| Compound | Symmetry | System | Functional | Remark | Result |
|---|---|---|---|---|---|
| MnAlFeBi4W | Pmmm | W migration by the vacancy mechanism, path: the easiest | ML-r2SCAN on a learned potential's paths | - | diffusion barrier 2.17 eV |
| orthorhombic Ga7Ni4P3O22 | Pmn2_1, no. 31 | - | ML-r2SCAN+U | - | CBM effective mass 0.45 m_e |
| monoclinic LaY7Ga17Co17Ru7 | Cm, no. 8 | - | ML-r2SCAN | - | predicted band gap E_g 0.00 eV |
| amorphous Si20.3Ti10.2Lu3.4O66.1 | - | - | ML-r2SCAN+rVV10 | a learned potential made the glass | density 3.25 g cm⁻³ |
| junction between β-Al1.25Ga0.75O3 and β-Al0.75In0.5Ga0.75O3, pseudomorphic on β-In0.25Ga1.75O3(010) | - | - | an ML model of a dielectric-dependent hybrid+SOC | this method failed a lab check | band offset CBM(β-Al0.75In0.5Ga0.75O3) − CBM(β-Al1.25Ga0.75O3) -1.19 eV |
| tetragonal In | I4_1/amd, no. 141 | dilute Ru impurity | ML-r2SCAN | - | solution energy relative to the elemental solute 1.17 eV |
| junction between In0.4375Ga0.5625As0.9375Sb0.0625 and GaP, pseudomorphic on GaP(001) | - | - | ML-HSE06+SOC | this method failed a lab check | band offset CBM(GaP) − CBM(In0.4375Ga0.5625As0.9375Sb0.0625) 0.56 eV |
| orthorhombic CuHfMoS4 | Imma, no. 74 | - | ML-r2SCAN and r2SCAN+rVV10 | - | total (electronic + ionic) dielectric constant 18.3 |